Surrogate-model predictions

Formula & Method & Remark & W$_{sep}$ [J/m2] \\
\hline
fcc Th(111)/β′-NbRu(101) stack & surrogate r²SCAN+rVV10 & - & 3.43 \\
Fm-3m TbAs(100) on C2/m Gd3BiO3(20-1) & surrogate r²SCAN+rVV10 & this method failed a lab check: work of separation & 1.02 \\
Pt(001) on HfSi(210) & surrogate r²SCAN+rVV10 & this method has passed no lab check, and failed one on pairs that react & 4.86 \\
MAX-phase Ti$_{2}$AlN(0001)/trigonal Ta$_{2}$C(10$\bar{1}$0) stack & surrogate r²SCAN+rVV10 & - & 7.57 \\
cubic K$_{2}$Se(111)/rhombohedral ZnPtF$_{6}$(01$\bar{1}$2) stack & surrogate r²SCAN+rVV10 & - & 0.8 \\
orthorhombic Zr$_{3}$AlN(001)/orthorhombic Y$_{4}$C$_{5}$(010) stack & surrogate r²SCAN+rVV10 & - & 3.14 \\
α-Ti$_{3}$SiC$_{2}$(0001)/orthorhombic BaPbO$_{3}$(110) stack & surrogate r²SCAN+rVV10 & this method failed a lab check: work of separation & 4.79 \\
cubic ZrRu(100)/monoclinic TaSb$_{2}$(20$\bar{1}$) stack & surrogate r²SCAN+rVV10 & - & 2.92 \\
hcp Os(0001)/trigonal GeO$_{2}$(10$\bar{1}$0) stack & surrogate r²SCAN+rVV10 & this method failed a lab check: work of separation & 3.48 \\
Pt(001) on Ca-ended CaZrO$_{3}$(010) & surrogate r²SCAN+rVV10 & this method failed a lab check: a work of adhesion's change between two substrates & 1.62 \\
Ruddlesden-Popper Ca$_{3}$Ti$_{2}$O$_{7}$(100)/orthorhombic CaTiO$_{3}$(010) stack & surrogate r²SCAN+rVV10 & - & 2.96 \\
cubic RhSi(110)/cubic AlAs(110) stack & surrogate r²SCAN+rVV10 & this method failed a lab check: work of separation & 1.35 \\
tetragonal Nb$_{4}$N$_{5}$(100)/hexagonal SrPd$_{5}$(10$\bar{1}$0) stack & surrogate r²SCAN+rVV10 & - & 2.6 \\
F-43m BN(111)A on Fm-3m CeO2(111) & surrogate r²SCAN+rVV10 & - & 1.29 \\
Cmcm LaRh(111) on P-3m1 Ta2C(01-11) & surrogate r²SCAN+rVV10 & - & 2.97 \\
bcc Li(100)/cubic BaO(100) stack & surrogate r²SCAN+rVV10 & this method failed a lab check: work of separation & 0.86 \\